ML estimates for known or invented materials (not first-principles results)

a-Hf0.71Al0.29O1.396N0.306 by ML-r2SCAN+rVV10 (remark: a learned potential made the glass) -> Young's modulus E 161 GPa
amorphous 86.4SiO2-8.5In2O3-5.1Ga2O3 (mol%) by ML-r2SCAN+rVV10 (remark: a learned potential made the glass) -> Young's modulus E 66 GPa